Surrogate-model predictions for possibly hypothetical materials

Compound	Space group	Case	Functional	Result
Zn<sub>6</sub>Pt<sub>6</sub>Ca	Immm	-	ML-r2SCAN	ω<sub>p</sub> 4.78 eV
Pa<sub>2</sub>SrO<sub>6</sub>	P-3m1	-	ML-r2SCAN	hole effective mass 1.83 m_e
Mg<sub>6</sub>SbAs<sub>3</sub>	Ia-3	point defect V<sub>As</sub><sup>0</sup>, As-rich chemical potentials	ML-r2SCAN	E<sub>f</sub> 3.74 eV
Ta<sub>5</sub>LaK<sub>2</sub>O<sub>15</sub>	P4/mbm	-	ML-r2SCAN	electron effective mass 0.87 m_e